Note: every value here is a machine-learned estimate of the named method's result; none was calculated or measured. Some random noise has been added.

Density functional theory with ML-HSE06 puts the binding energy (positive if they attract) (between neutral defects) for a bismuth-for-nitrogen substitution next to a chlorine-for-nitrogen substitution in aluminum nitride (AlN) at -0.18 eV.
In ML-HSE06, the pairing energy for neutral defects (energy released on pairing) associated with a pair made of a Ga monovacancy and P-site As (V_Ga–As_P) in zinc-blende gallium phosphide is about 0.3 eV.
The ML-HSE06 prediction for the neutral-pair binding energy (positive when the pair is more stable than its separate neutral parts) of Ni on the Te sublattice and the S adatom on neighbouring sites in 1L MoTe2 is 2.12 eV.
For the complex binding energy for neutral pair from neutral constituents (energy cost of separating the pair) of the (Ti_i–Si_O) defect complex in α-quartz GeO2, ML-HSE06 yields 1.8 eV.
Checked the ML-HSE06 Eb for neutral defects (positive = bound) for a defect pair of tellurium incorporated on the oxygen sublattice and molybdenum at an interstitial site in anatase TiO2 and got about 0.75 eV.
Modelling a complex of palladium incorporated on the tin sublattice and tungsten incorporated on the tin sublattice in rutile tin(IV) oxide with ML-HSE06, one finds that the binding energy of the complex (energy released on pairing) for neutral defects is 0.51 eV.
Here the pair binding energy (energy cost of separating the pair) for neutral pair from neutral constituents for a Ge–Ti defect pair (Ge_Zn–Tiᵢ) in zinc-blende ZnS is given by ML-HSE06 as about 2.6 eV.
For Mg on Zn's site next to Pd on Zn's site in wurtzite ZnO (P63mc), the ML-HSE06 pair binding energy (neutral pair from neutral constituents, positive means attraction) is about 0.7 eV.
The short answer is that the ML-HSE06 pair binding energy for neutral pair from neutral constituents (energy cost of separating the pair) for a bismuth substitutional on oxygen complexed with an antimony substitutional on gallium in monoclinic gallium(III) oxide is about 0.7 eV.
With exchange and correlation described by ML-HSE06, the complex binding energy (energy released on pairing) for neutral pair from neutral constituents for a P–Mn defect pair (PO–MnSi) in hafnium silicate (I41/amd) is about 2.6 eV.
The predicted pairing energy (neutral defects, > 0 is attractive) for S on O's site next to Sr on In's site in bixbyite In2O3 (Ia-3), using ML-HSE06, is about 0.4 eV.
The complex binding energy (energy cost of separating the pair) for neutral defects that ML-HSE06 assigns to antimony on the oxygen site paired with a platinum interstitial defect in cubic Sc$_2$O$_3$ is 4.0 eV.
ML-HSE06 | interstitial Fe next to interstitial Zn in 2H-MoS2 (P63/mmc) | E_bind (neutral pair from neutral constituents, energy cost of separating the pair) | about 1.1 eV
What does ML-HSE06 give for the binding energy (positive if they attract) (between neutral defects) of As-site Br neighboring Nb at an interstitial site in zinc-blende boron arsenide? 1.61 eV.
Note that the ML-HSE06 E_bind (energy cost of separating the pair) for neutral pair from neutral constituents for H on N's site next to interstitial Zr in wurtzite AlN (P63mc) is 2.5 eV.
We consider a complex of Mn at the Ca position and a Ru interstitial (Mn_Ca–Ru_i) in cubic CaF2, for which the ML-HSE06 E_bind for neutral pair from neutral constituents (positive means attraction) is 3.7 eV.
In the case of the complex formed by an interstitial vanadium atom and a substitutional Cr impurity at the Cu site in cuprite (Cu2O), the Eb (neutral pair from neutral constituents, positive if bound) from ML-HSE06 is 1.32 eV.
For a system consisting of the N<sub>i</sub>-S<sub>i</sub> complex in B3 aluminium arsenide, the ML-HSE06 association energy for neutral pair from neutral constituents (> 0 is attractive) is 0.96 eV.
